Within ML-r2SCAN with HSE06's shift, amorphous Al74La26 oxynitride with 50% N (remark: a learned potential made the glass; this method failed a lab check) is found to have a predicted optical band gap Eg from the Tauc plot of 3.95 eV. melt-quenched amorphous Al0.51Si0.26B0.23Ox was studied in ML-r2SCAN with HSE06's shift (remark: a learned potential made the glass; this method failed a lab check), where its predicted optical band gap Eg from the Tauc plot equals 6.48 eV. Within ML-r2SCAN with HSE06's shift, melt-quenched amorphous TiLaOx (Ti:La = 87:13) (remark: a learned potential made the glass; this method failed a lab check) is found to have a predicted optical band gap Eg from the Tauc plot of 4.09 eV. amorphous Hf62La14Ba12Sr12 oxide was studied in ML-r2SCAN with HSE06's shift (remark: a learned potential made the glass; this method failed a lab check), where its predicted optical band gap Eg from the Tauc plot equals 5.46 eV. amorphous Hf91Y9 oxide was studied in ML-r2SCAN with HSE06's shift (remark: a learned potential made the glass; this method failed a lab check), where its predicted optical band gap Eg from the Tauc plot equals 5.47 eV. amorphous Zr51As49 oxide was studied in ML-r2SCAN with HSE06's shift (remark: a learned potential made the glass; this method failed a lab check), where its predicted optical band gap Eg from the Tauc plot equals 5.11 eV. Within ML-r2SCAN with HSE06's shift, amorphous Ti68Ba32 oxide (remark: a learned potential made the glass; this method failed a lab check) is found to have a predicted optical band gap Eg from the Tauc plot of 4.41 eV. amorphous Hf35La35Ta30 oxide was studied in ML-r2SCAN with HSE06's shift (remark: a learned potential made the glass; this method failed a lab check), where its predicted optical band gap Eg from the Tauc plot equals 5.12 eV. melt-quenched amorphous Hf-Mg-Si-O-N (cation ratio Hf:Mg:Si = 56:23:21, N/(N+O) = 0.58) was studied in ML-r2SCAN with HSE06's shift (remark: a learned potential made the glass; this method failed a lab check), where its predicted optical band gap Eg from the Tauc plot equals 3.52 eV. melt-quenched amorphous Ga–Sb–B–Te (55 at.% Ga, 11 at.% Sb, 14 at.% B and 20 at.% Te) was studied in ML-r2SCAN with HSE06's shift (remark: a learned potential made the glass; this method failed a lab check), where its predicted optical band gap Eg from the Tauc plot equals 0.79 eV. melt-quenched amorphous HfSiNbOx (Hf:Si:Nb = 80:16:4) was studied in ML-r2SCAN with HSE06's shift (remark: a learned potential made the glass; this method failed a lab check), where its predicted optical band gap Eg from the Tauc plot equals 4.82 eV. Within ML-r2SCAN with HSE06's shift, melt-quenched amorphous Zr0.5Mg0.41Li0.09Ox (remark: a learned potential made the glass; this method failed a lab check) is found to have a predicted optical band gap Eg from the Tauc plot of 5.32 eV. Within ML-r2SCAN with HSE06's shift, melt-quenched amorphous Lu0.44Hf0.34Al0.12Si0.1Ox (remark: a learned potential made the glass; this method failed a lab check) is found to have a predicted optical band gap Eg from the Tauc plot of 5.63 eV. amorphous Si84Hf16 oxide was studied in ML-r2SCAN with HSE06's shift (remark: a learned potential made the glass; this method failed a lab check), where its predicted optical band gap Eg from the Tauc plot equals 6.51 eV. melt-quenched amorphous ZnLaLuOx (Zn:La:Lu = 81:14:5) was studied in ML-r2SCAN with HSE06's shift (remark: a learned potential made the glass; this method failed a lab check), where its predicted optical band gap Eg from the Tauc plot equals 2.75 eV. melt-quenched amorphous Ge–As–Sb–S (8 at.% Ge, 7 at.% As, 16 at.% Sb and 69 at.% S) was studied in ML-r2SCAN with HSE06's shift (remark: a learned potential made the glass; this method failed a lab check), where its predicted optical band gap Eg from the Tauc plot equals 2.11 eV. melt-quenched amorphous Ti0.45Nb0.34Si0.15La0.06Ox was studied in ML-r2SCAN with HSE06's shift (remark: a learned potential made the glass; this method failed a lab check), where its predicted optical band gap Eg from the Tauc plot equals 4.19 eV. melt-quenched amorphous Hf0.3Ba0.29Sc0.22Al0.19Ox was studied in ML-r2SCAN with HSE06's shift (remark: a learned potential made the glass; this method failed a lab check), where its predicted optical band gap Eg from the Tauc plot equals 5.41 eV. amorphous Sb35Ga12Si15Te38 was studied in ML-r2SCAN with HSE06's shift (remark: a learned potential made the glass; this method failed a lab check), where its predicted optical band gap Eg from the Tauc plot equals 0.57 eV. Within ML-r2SCAN with HSE06's shift, amorphous Hf71Ba23Si6 oxynitride with 63% N (remark: a learned potential made the glass; this method failed a lab check) is found to have a predicted optical band gap Eg from the Tauc plot of 3.02 eV. Within ML-r2SCAN with HSE06's shift, melt-quenched amorphous AlGeOx (Al:Ge = 83:17) (remark: a learned potential made the glass; this method failed a lab check) is found to have a predicted optical band gap Eg from the Tauc plot of 4.87 eV. Within ML-r2SCAN with HSE06's shift, amorphous Pt39Al31Si16Co14 oxide (remark: a learned potential made the glass; this method failed a lab check) is found to have a predicted optical band gap Eg from the Tauc plot of 4.01 eV. melt-quenched amorphous Zr0.73Te0.22Ba0.05Ox was studied in ML-r2SCAN with HSE06's shift (remark: a learned potential made the glass; this method failed a lab check), where its predicted optical band gap Eg from the Tauc plot equals 4.21 eV. Within ML-r2SCAN with HSE06's shift, melt-quenched amorphous La-Hf-Si-Al-O-N (cation ratio La:Hf:Si:Al = 51:19:15:15, N/(N+O) = 0.11) (remark: a learned potential made the glass; this method failed a lab check) is found to have a predicted optical band gap Eg from the Tauc plot of 4.46 eV. amorphous Ge27Te45Se28 was studied in ML-r2SCAN with HSE06's shift (remark: a learned potential made the glass; this method failed a lab check), where its predicted optical band gap Eg from the Tauc plot equals 0.84 eV. amorphous La35Hf34Zr31 oxynitride with 38% N was studied in ML-r2SCAN with HSE06's shift (remark: a learned potential made the glass; this method failed a lab check), where its predicted optical band gap Eg from the Tauc plot equals 3.30 eV. Within ML-r2SCAN with HSE06's shift, melt-quenched amorphous Al–Te–Se (34 at.% Al, 12 at.% Te and 54 at.% Se) (remark: a learned potential made the glass; this method failed a lab check) is found to have a predicted optical band gap Eg from the Tauc plot of 1.92 eV. Within ML-r2SCAN with HSE06's shift, melt-quenched amorphous W0.46Bi0.34La0.2Ox (remark: a learned potential made the glass; this method failed a lab check) is found to have a predicted optical band gap Eg from the Tauc plot of 3.90 eV. melt-quenched amorphous Ge–Sb–Se–S (16 at.% Ge, 37 at.% Sb, 39 at.% Se and 8 at.% S) was studied in ML-r2SCAN with HSE06's shift (remark: a learned potential made the glass; this method failed a lab check), where its predicted optical band gap Eg from the Tauc plot equals 0.81 eV. Within ML-r2SCAN with HSE06's shift, melt-quenched amorphous B0.59Ga0.36W0.05Ox (remark: a learned potential made the glass; this method failed a lab check) is found to have a predicted optical band gap Eg from the Tauc plot of 5.10 eV. amorphous Hf78B12Al10 oxynitride with 47% N was studied in ML-r2SCAN with HSE06's shift (remark: a learned potential made the glass; this method failed a lab check), where its predicted optical band gap Eg from the Tauc plot equals 3.44 eV. Within ML-r2SCAN with HSE06's shift, melt-quenched amorphous In–Ge–Se (49 at.% In, 4 at.% Ge and 47 at.% Se) (remark: a learned potential made the glass; this method failed a lab check) is found to have a predicted optical band gap Eg from the Tauc plot of 0.78 eV.